Rough figures, taken from calculations and perturbed at random.

The short answer is that the approximate DFT-HSE06 metastable (0/-) CTL above the VBM for the Mg–Li complex (Mg_Hf–Liᵢ) in monoclinic hafnium oxide is about 1.38 eV.
The p-type Schottky barrier obtained with approximate r2SCAN+rVV10 with HSE06 band edges for a hexagonal V₂AlC (0001)/monoclinic ScAl₃N₄ (010) [wurtzite (11-20)] Schottky contact (remark: this method failed a lab check: a barrier's change between two metals on one substrate) is 3.7 eV.
The approximate DFT-HSE06 prediction for the 3D migration barrier of La interstitial migration in wurtzite zinc oxide (P6₃mc, No. 186, triply positive) (remark: In r2SCAN a form with the displaced host atom further from the guest, or the host further rearranged, lies up to 0.5 eV below the lowest compact form) is about 1.26 eV.
If approximate DFT-HSE06 is used for the N–Zr complex (N_O–Zr_Sc) in cubic scandium oxide (remark: N_O–Zr_Sc(+5) has rearranged away from the named sites; N_O–Zr_Sc(+5) may not be converged), the resulting binding energy (isolated defects minus complex) for N_O[4+] + Zr_Sc[+] ⇌ (N_O–Zr_Sc)[5+] is about -1.21 eV.
Using approximate DFT-HSE06, we find that the shift of the VBO and CBO (In₀.₅Al₀.₅As − InP) for bismuth substituted for arsenic or phosphorus at the interface between In₀.₅Al₀.₅As and the InP(001) substrate (1.43×10¹⁴ per cm²) is about -0.03 eV.
For the work of separation of I4/m Ti5Te4(110) on P2/c InNbO4(010) (remark: this method failed a lab check: work of separation), approximate r2SCAN+rVV10 yields 1.27 J/m².
With approximate DFT-r2SCAN, the binding energy (isolated defects minus complex) for V_Hf[2-] + Hᵢ[+] ⇌ (V_Hf–Hᵢ)[-] for the vacancy–H complex (V_Hf–Hᵢ) in monoclinic hafnium oxide (remark: the host may rearrange around v_Hf(-2)) is about 2.17 eV.
